Estimated by a model fitted to DFT

## tetragonal FeNi(100) on a cubic ZrN(100) substrate
ML-predicted r2SCAN+rVV10 results
work of separation per unit area: 2.53 J/m^2

## monoclinic Pd7Se2(10-1) on an orthorhombic SrCO3(101) substrate
ML-predicted r2SCAN+rVV10 results
remark: this method failed a lab check: work of separation
work of separation per unit area: 0.84 J/m^2

## monoclinic Nb6C5(11-1) on a hexagonal close-packed Lu(0001) substrate
ML-predicted r2SCAN+rVV10 results
work of separation per unit area: 3.92 J/m^2

## P63/mmc Ti(10-10) on Pm-3m Sr3BiN(110)
ML-predicted r2SCAN+rVV10 results
remark: this method failed a lab check: work of separation
work of separation per unit area: 1.53 J/m^2

## Pm-3m LaAlO3(110) on Cc Cu2SnS3(010)
ML-predicted r2SCAN+rVV10 results
work of separation per unit area: 1.48 J/m^2

## α-V3S(110) on a trigonal CaMg2Bi2(0001) substrate
ML-predicted r2SCAN+rVV10 results
remark: this method failed a lab check: work of separation
work of separation per unit area: 1.22 J/m^2

## monoclinic Ga2Se3(010) on a rhombohedral YOF(0001) substrate
ML-predicted r2SCAN+rVV10 results
work of separation per unit area: 0.34 J/m^2

## cubic NbN(100) on a NaCl-type HoN(100) substrate
ML-predicted r2SCAN+rVV10 results
remark: this method failed a lab check: work of separation
work of separation per unit area: 1.5 J/m^2